Predictions of a model fitted to DFT for materials that may not exist:

tetragonal CoV₂Hf (1 1 0) surface [P4mm] / ML-r2SCAN / vacuum work function 4.26 eV
orthorhombic TlPt₃ (0 0 1) surface [Cmcm] / ML-r2SCAN / vacuum work function 4.73 eV
Ru3V [P21/m], (101) surface / ML-r2SCAN / vacuum work function 4.59 eV
orthorhombic GaPdYb (0 0 1) surface [Pnma] / ML-r2SCAN / vacuum work function 3.19 eV
rhombohedral Co₂Pb₂Nb₃ (0001) surface [R-3m] / ML-r2SCAN / vacuum work function 4.39 eV
orthorhombic Pt₅CoNb₂ (0 0 1) surface [Amm2] / ML-r2SCAN / vacuum work function 4.96 eV
orthorhombic CuC₅ (0 1 0) surface [Cmmm] / ML-LDA / vacuum work function 4.54 eV
Si3Te4 [R-3m], (01-15) surface / ML-r²SCAN+rVV10 / vacuum work function 4.64 eV